YZnAsO [P4/nmm], O vacancy defect (Vac(O)), under the most favorable growth conditions for the defect by ML-r2SCAN with HSE06 band edges (remark: further charges may be stable) -> midgap formation energy 2.0 eV
Nb2Cu6Se5S4 [P321], interstitial S, in the growth that favours it most by ML-r2SCAN with HSE06 band edges (remark: further charges may be stable) -> midgap formation energy 1.3 eV
Ca2TiTe4 [C2/m], Ca-on-Ti antisite defect (Ca(Ti)), under the most favorable growth conditions for the defect by ML-r2SCAN+rVV10 with HSE06 band edges (remark: further charges may be stable) -> midgap formation energy 0.8 eV
Li6Be2Ge2WSe8S4 [Pnma], Li-on-Ge antisite defect (Li(Ge)), under the most favorable growth conditions for the defect by ML-r2SCAN with HSE06 band edges (remark: further charges may be stable) -> midgap formation energy 2.0 eV
KCrO3F [P1], interstitial F (F(i)), under the most favorable growth conditions for the defect by ML-r2SCAN with HSE06 band edges (remark: further charges may be stable) -> midgap formation energy 1.8 eV
wurtzite-derived Mg2PN3, O replacing N (O(N)), under the most favorable growth conditions for the defect by ML-r2SCAN with HSE06 band edges (remark: further charges may be stable) -> midgap formation energy 1.3 eV
HfTiO4 [I41/a], Cr replacing Ti (Cr(Ti)), under the most favorable growth conditions for the defect by ML-r2SCAN with HSE06 band edges (remark: further charges may be stable) -> midgap formation energy 0.2 eV
HoEuO3 [C2/c], Eu vacancy defect (Vac(Eu)), under the most favorable growth conditions for the defect by ML-r2SCAN with HSE06 band edges (remark: further charges may be stable) -> midgap formation energy 2.3 eV
CuMg14BS16 [Cm], Be replacing B (Be(B)), under the most favorable growth conditions for the defect by ML-r2SCAN with HSE06 band edges (remark: further charges may be stable) -> midgap formation energy -0.2 eV
Ga2SnTe [I-42d], Te vacancy by an ML model of the study of a defect (r2SCAN+rVV10, against HSE06's band edges) (remark: further charges may be stable) -> ΔE_f of the defect at midgap under optimal growth conditions for its formation 2.2 eV
Bi2W2O9 [Pbcn], interstitial H by an ML model of the study of a defect (r2SCAN, against HSE06's band edges) (remark: further charges may be stable) -> ΔE_f of the defect at midgap under optimal growth conditions for its formation -0.3 eV
Ga4SnO8 [C2/m], interstitial Co (Co(i)) by an ML model of the study of a defect (r2SCAN, against HSE06's band edges) (remark: further charges may be stable) -> ΔE_f of the defect at midgap under optimal growth conditions for its formation 0.0 eV
Ca4Ti3O10 [Fmm2], interstitial O (O(i)), under the most favorable growth conditions for the defect by ML-r2SCAN with HSE06 band edges (remark: further charges may be stable) -> midgap formation energy 1.8 eV
AlPO4 [P2/c], interstitial H (H(i)) by an ML model of the study of a defect (r2SCAN, against HSE06's band edges, with one trapped carrier's self-interaction removed) (remark: further charges may be stable) -> ΔE_f of the defect at midgap under optimal growth conditions for its formation 1.9 eV
SrBa2Si2O8 [C2/c], Al replacing Si (Al(Si)), under the most favorable growth conditions for the defect by ML-r2SCAN with HSE06 band edges (remark: further charges may be stable) -> midgap formation energy -0.3 eV
PrTaO4 [P2/c], Zr replacing Pr (Zr(Pr)) by an ML model of the study of a defect (r2SCAN, against HSE06's band edges, with one trapped carrier's self-interaction removed) (remark: further charges may be stable) -> ΔE_f of the defect at midgap under optimal growth conditions for its formation -0.9 eV